ML estimates (not simulated directly)

| Formula | Symmetry | Functional | Result |
|---|---|---|---|
| monoclinic Ba3 In1 N1 | C2/m | ML-r2SCAN | Drude plasma frequency 1.68 eV |
| tetragonal Al1 Au12 Mg3 Ti8 | I4/mmm | ML-r2SCAN | Drude plasma frequency 3.50 eV |
| monoclinic P1 Ru1 Si1 Y4 Zn1 | P2₁/m | ML-r2SCAN | Drude plasma frequency 2.26 eV |
| FeNi4Al5 | P4/mmm | ML-r2SCAN | Drude plasma frequency 4.77 eV |
| orthorhombic C3 Fe4 O1 Ti8 | Amm2 | ML-r2SCAN | Drude plasma frequency 2.00 eV |
| monoclinic Ag1 N1 Sr2 Zn1 | P2₁/m | ML-r2SCAN | Drude plasma frequency 2.94 eV |
| cubic Ir1 Si1 V6 | Pm-3 | ML-r2SCAN | Drude plasma frequency 3.07 eV |
| orthorhombic La5 Si1 Sn2 | Pbam | ML-r2SCAN | Drude plasma frequency 1.49 eV |
| tetragonal Eu2 Mg1 Nb3 Zn4 | P-4m2 | ML-r2SCAN | Drude plasma frequency 2.45 eV |
| Mg2IrSi2 | P4/mbm | ML-r2SCAN | Drude plasma frequency 4.09 eV |
| Sr5Ga3Ge6Ir3Au2 | I4mm | ML-r2SCAN | Drude plasma frequency 3.62 eV |
| tetragonal Ni9 Si2 Ti1 | P4/mmm | ML-r2SCAN | Drude plasma frequency 2.01 eV |
| tetragonal Mn2 Rh1 Zr3 | P4/mmm | ML-r2SCAN | Drude plasma frequency 3.68 eV |
| Ti3WMo2B4 | Amm2 | ML-r2SCAN | Drude plasma frequency 3.86 eV |
| monoclinic Cu2 Ni1 Sn4 | C2/m | ML-r2SCAN | Drude plasma frequency 6.23 eV |
| InTe12Pt5Rh5Au | P1 | ML-r2SCAN | Drude plasma frequency 2.19 eV |
| triclinic P2 Sr1 V3 | P1 | ML-r2SCAN | Drude plasma frequency 1.26 eV |
| orthorhombic Hf2 Sr4 Ti1 | Immm | ML-r2SCAN | Drude plasma frequency 1.91 eV |
| Th2Si3 | Imm2 | ML-r2SCAN | Drude plasma frequency 2.63 eV |
| In2RhP2 | C2/m | ML-r2SCAN | Drude plasma frequency 3.82 eV |
| YMg4Ru15 | P4/mmm | ML-r2SCAN | Drude plasma frequency 4.07 eV |
| Mn8Cr3Ru4Rh | Pna21 | ML-r²SCAN, from the Fermi surface | ⟨ω_p⟩ 2.76 eV |
| trigonal Au3 Bi1 Hf2 Ta6 | P312 | ML-r2SCAN | Drude plasma frequency 2.74 eV |
| Hf2Ru5Pt | Pbam | ML-r2SCAN | Drude plasma frequency 4.87 eV |
| hexagonal Al2 Ir3 Zr3 | P6₃/mcm | ML-r2SCAN | Drude plasma frequency 2.83 eV |
| trigonal Ga1 Ge1 | P-3m1 | ML-r2SCAN | Drude plasma frequency 2.79 eV |
| Nb2Co2Pd | P4/mbm | ML-r2SCAN | Drude plasma frequency 2.85 eV |
| monoclinic Pt3 Ti5 | P2₁/m | ML-r2SCAN | Drude plasma frequency 2.24 eV |
| orthorhombic Cu2 Hf1 | Pnma | ML-r2SCAN | Drude plasma frequency 3.02 eV |
| trigonal Pt2 Rh4 Ti3 | P-3m1 | ML-r2SCAN | Drude plasma frequency 2.93 eV |
| Hf2Mn3Co6Cu2Ni | I4mm | ML-r2SCAN | Drude plasma frequency 3.31 eV |
| monoclinic Au2 Ga2 Si3 | C2/m | ML-r2SCAN | Drude plasma frequency 4.14 eV |